Estimates, from a fitted model

For each compound: ML-estimated static permittivity; ML-estimated forbidden gap [electron volts]
CsLaSiO<sub>4</sub> | 12.4 6.6
Li<sub>3</sub>Fe<sub>0.0047</sub>B<sub>0.0543</sub>SbO<sub>4.089</sub> | 10.6 4.0
Eu<sub>2</sub>MnCoO<sub>6</sub> | 18.7 1.2
Al<sub>0.94</sub>In<sub>0.06</sub>N | 9.5 5.3
Ge<sub>2</sub>SN<sub>2</sub> | 8.6 3.1
K3Ca2AgGeO6 | 10.3 3.6
Fe<sub>3</sub>V<sub>2</sub>O<sub>8</sub> | 19.5 0.9
Sc3SBr7 | 8.5 3.3